Estimated by a model fitted to DFT

Task: estimate the ML-predicted HSE06 result for S<sub>i</sub> migration in carborundum (SiC) in P6<sub>3</sub>mc (4H, q = +1).
Answer: migration barrier 2.02 eV

Q: What does estimated r2SCAN give for vacancy-mediated N diffusion on the O sublattice in hafnium(IV) oxide (HfO<sub>2</sub>) in Pca2<sub>1</sub> (polar orthorhombic, q = +1)?
A: The migration barrier is 1.24 eV.

Task: estimate the surrogate r2SCAN result for interstitial vanadium diffusion in carbon (C) in Fd-3m (diamond-cubic, q = +3).
Answer: migration barrier 1.57 eV

Q: What does ML-estimated HSE06 give for Co<sub>i</sub> migration in aluminum(III) oxide (Al<sub>2</sub>O<sub>3</sub>) in C2/m (θ-phase, q = +1)?
A: The migration barrier is 0.26 eV.

Task: estimate the estimated r2SCAN result for Si<sub>i</sub> migration in zinc telluride (ZnTe) (q = -2).
Answer: migration barrier 0.88 eV